Estimated by a model fitted to DFT

monoclinic HfO2, nearest-neighbor pair of an extra, interstitial Li atom and a F_O substitution | estimated HSE06 | pair binding energy (F_O(+1) + Li_i(+1) → F_O–Li_i(+2)): -0.19 eV